# ML estimates for possibly hypothetical materials (not first-principles results)

ML-r2SCAN with HSE06 band edges run on ZnS(110) contacted by V3B2 (remark: this method failed a lab check) finished: n-type Schottky barrier = 1.1 eV
ML-HSE06 hybrid DFT run on ZnSi4Ni6As5 [R-3m] finished: estimated band gap = 0.0 eV
ML-HSE06 hybrid DFT run on Rh3TlSe3 [P6_3/m] finished: estimated band gap = 0.0 eV
ML-r2SCAN with HSE06 band edges run on AlP(110) contacted by VNi3 (remark: this method failed a lab check) finished: n-type Schottky barrier = 0.7 eV
ML-HSE06 hybrid DFT run on Cu13InCeCa3S12 [P2_1/m] finished: estimated band gap = 0.3 eV
ML-r2SCAN meta-GGA run on SnRhAgS4 [Imma], (011) face, from the bulk band edges finished: ionisation energy = 5.2 eV
ML-r2SCAN meta-GGA run on a-ZrO2 with a crystalline TaWN2 overlayer, with 7 O/nm² at the interface (remark: a learned potential made the glass; this method failed a lab check) finished: effective work function (EWF) = 4.9 eV
ML-r2SCAN+rVV10 with HSE06 band edges run on Fd-3m LaPt2(111) on P-3m1 CaCd2Sb2(0001) (remark: this method failed a lab check) finished: n-type Schottky barrier = 0.4 eV
ML-r2SCAN meta-GGA run on a-Al2O3 with a crystalline VC overlayer, with 2 O/nm² at the interface (remark: a learned potential made the glass) finished: work of separation W_sep without relaxation = 2.0 J/m^2
ML-r2SCAN meta-GGA run on BaCaO4 [P2_1/c] finished: ε(0) = 13
ML-r2SCAN meta-GGA run on Bi2Ba4O9 [C2/m] (remark: without LO-TO splitting) finished: highest-frequency Γ mode without LO–TO splitting = 632 cm⁻¹
ML-r2SCAN+rVV10 run on MoFeHf2NaO7 [R-3m] finished: estimated band gap = 0.4 eV